compound, space group, system, method, remark, result
triclinic Ac2InN3, "P-1, No. 2", -, ML-DFT-r2SCAN, -, CBM effective mass 0.3 m_e
1L MoSSe (Se side down) on a Ti2CCl2 electrode, -, -, ML-r2SCAN+rVV10, -, work per unit area to rigidly separate the interface 0.3 J m⁻²
Fm-3m dirhodium phosphide (111) contact on P3_121 aluminum phosphate (0001), -, -, ML-r2SCAN+rVV10 with HSE06 band edges, this method failed a lab check, electron injection barrier 3.8 eV
RbMg2(BO3)F2, Pbam, -, ML-DFT-r2SCAN, -, high-frequency dielectric constant ε_∞ (r2SCAN) 2.3
a-In0.8Si0.2O1.6/4H-SiC heterojunction, -, -, ML-r2SCAN with hybrid band edges, a learned potential made the glass; this method failed a lab check, electron injection barrier -1.8 eV
triclinic Bi2MnSnS6, "P-1, No. 2", (10-1) facet, ML-r2SCAN+rVV10, -, surface energy σ 0.4 J m⁻²
Pb(111) on Mo2N(101) (anti-anatase structure), -, -, ML-r2SCAN+rVV10, this method failed a lab check, work of separation W_sep 1.7 J m⁻²
I4/mmm diplatinum silicide (112)/P4/nmm thorium oxysulfide (001) stack, -, -, ML-r2SCAN+rVV10, this method failed a lab check, work of separation W_sep 1.1 J m⁻²
hexagonal La6PdGe2, "P-62m, No. 189", "Pd_Ge–Ge_Pd double antisite, charge: 0", ML-DFT-r2SCAN, -, close anti-site pair energy 0.4 eV
"Cmcm zirconium digermanide (010) contact on Fd-3m carbon (110), fit 2", -, -, ML-r2SCAN+rVV10 with HSE06 band edges, this method failed a lab check, electron injection barrier 4.3 eV
P4/mmm SrNb4O6(001) on F-43m ScPtSb(110), -, -, ML-r2SCAN+rVV10, this method failed a lab check, work of separation W_sep 1.2 J m⁻²
Si26Te42Se32 glass, -, -, ML-r2SCAN+rVV10, a learned potential made the glass, formation energy per atom -0.1 eV atom⁻¹
"Al0.125Ga0.875As0.125P0.875/Zn0.125Cd0.4375Mg0.4375S, strained to In0.5625Al0.4375P (001)", -, -, ML-HSE06+SOC, this method failed a lab check, conduction band offset (second layer relative to the first layer) -0.1 eV
orthorhombic BaLaAgSeO2, "Cmcm, No. 63", -, ML-DFT-HSE06, -, optical permittivity ε_opt 5.0
Ge15Sb14Se71 glass, -, -, ML-r2SCAN+D3, a learned potential made the glass, estimated bandgap energy with band tails omitted 1.6 eV
orthorhombic Ba6GePb2Cl6O9, "Pnma, No. 62", -, ML-DFT-r2SCAN, -, static relative permittivity 14
Te0.55Al0.45O1.497N0.185 glass, -, -, ML-r2SCAN with HSE06's shift, a learned potential made the glass; this method failed a lab check, estimated Tauc-plot optical bandgap 3.6 eV
P-6m2 molybdenum phosphide (10-10)/R-3m KPrO2 (0001) stack, -, -, ML-r2SCAN+rVV10, this method failed a lab check, work of separation W_sep 0.5 J m⁻²
OsC3O3I2, C2/m, "(20-3) surface, from the bulk band edges", ML-DFT-r2SCAN, -, ionization potential (IP) 6.2 eV
Sr2PbTiO6, Cm, -, an ML model of an optimally tuned hybrid with spin-orbit coupling, -, estimated band gap 3.1 eV
tetragonal Ca2GaSnN3, "P4/nmm, No. 129", "(102) facet, from the bulk band edges", ML-DFT-r2SCAN, -, ionization potential (IP) 3.5 eV
"AlxGa1−xP (x = 0.6875)/ZnS1−xSex (x = 0.625), strained to InP (001)", -, -, ML-HSE06+SOC, this method failed a lab check, conduction band offset (second layer relative to the first layer) 0.2 eV
trigonal Ag2TiF8, "P-3m1, No. 164", -, ML-DFT-r2SCAN, -, CBM effective mass 1.3 m_e
monoclinic Al4V2Zn8SbPd12, "C2/m, No. 12", -, ML-DFT-r2SCAN, -, estimated band gap 0.0 eV
AlGeAs, P3m1, -, ML-r2SCAN+rVV10, -, CBM effective mass 0.3 m_e
amorphous Hf76Ni24 oxide, -, -, ML-r2SCAN with HSE06's shift, a learned potential made the glass; this method failed a lab check, estimated Tauc-plot optical bandgap 4.8 eV
triclinic ordered Ba0.5Sr0.5AlH4Cl, "P-1, No. 2", -, ML-DFT-r2SCAN, -, effective mass of holes 2.0 m_e
triclinic ordered Tl2Si0.6Sn0.4S3, "P1, No. 1", "neutral vacancy on the Tl sublattice, μ_Tl at the Tl-rich limit", ML-r2SCAN+rVV10, -, formation energy 1.6 eV
(TiO2)0.942(La2O3)0.058 glass, -, -, ML-r2SCAN+rVV10, a learned potential made the glass, formation energy per atom -3.4 eV atom⁻¹
orthorhombic FeCu2Pt7RhAu2, "Fmmm, No. 69", -, ML-DFT-r2SCAN, -, bulk elastic modulus 221 GPa
CaAu3S3, R-3, -, ML-DFT-r2SCAN, -, enthalpy of formation -0.6 eV atom⁻¹
1L hafnium diselenide on an iridium oxide (110) electrode, -, -, ML-r2SCAN+rVV10, -, work per unit area to rigidly separate the interface 0.4 J m⁻²